Estimated by a model fitted to DFT

Within ML-estimated HSE06, a phosphorus atom occupying a silicon lattice site next to a vacancy on the silicon sublattice (PSi–VSi) in 4H-SiC (space group P6$_3$mc, #186) (remark: shallow levels aren't counted) is found to have a (2−/3−) triple acceptor level above the valence band of 2.79 eV. Within surrogate HSE06, the beryllium interstitial next to the nickel interstitial (Be$_\text{i}$–Ni$_\text{i}$) in α-Al$_2$O$_3$ (space group R$\bar{3}$c, #167) (remark: shallow levels aren't counted) is found to have a (0/−) acceptor level above the valence band of 7.75 eV.